Approximate values: calculated results with some random noise added.

Note on vacancy-assisted diffusion of substitutional silicon on gallium sites in wurtzite gallium mononitride (q=-2): top of the highest hop in which the guest moves with approximate hybrid DFT (HSE06) is 3.96 eV.
Based on approximate DFT (r2SCAN), the energy relative to the main interface site (in place of Ge, in the interior of Si0.5Ge0.5) for substitutional In on Ge or Si sites at the Si₀.₅Ge₀.₅/Si(001) interface (1.69×10¹⁴ per cm²) (remark: the alloy is an ordered stand-in) is estimated at about 0.1 eV.
The energy relative to the main interface site (in place of Ge, in the sixth atomic layer of Ge) for Zn substituting for Ge or Si at the interface between Si₀.₅Ge₀.₅ and the Ge(001) substrate (1.55×10¹⁴ per cm²) (remark: the alloy is an ordered stand-in), according to approximate DFT (r2SCAN), is -0.02 eV.
For reference, the approximate DFT (r2SCAN) metastable transition level above valence band (+2/+1) for a vacancy of O next to a vacancy of O in wurtzite ZnO (P63mc) is about 0.83 eV.
Applied to C_Ge at the a-Ti₀.₆₂(Si,Ge)0.38/Si₀.₅Ge₀.₅ contact (plane 2, site 2, 2 Ge + 2 Si neighbours, sample 1), approximate r2SCAN (VASP, unrelaxed, k points: 2) gives the segregation energy from the bulk as about 0.02 eV.
Entry for the scandium-nitrogen pair (Sc_Zr–N_O) in monoclinic zirconium(IV) oxide (#14): approximate DFT (r2SCAN) lowest energy found relative to the nearest pair (charge -2, 4.52 Å apart) = about -0.18 eV.
If you need the electron barrier from the first layer into the second for the interface of Hg₀.₁₈₇₅Cd₀.₅₆₂₅Mg₀.₂₅S₀.₀₆₂₅Se₀.₉₃₇₅ with ZnTe grown on ZnTe(001), approximate HSE06+SOC gives about 1.16 eV.
Based on approximate r2SCAN+rVV10, the work of separation for the orthorhombic Pd₃Te₂(110)/orthorhombic YSi(010) interface is estimated at 2.33 J/m².
The predicted binding energy (positive if they attract) (between neutral defects) for the tin-sulfur pair (Sn_In–S_P) in zinc-blende indium monophosphide (#216), using approximate hybrid DFT (HSE06), is -0.53 eV.
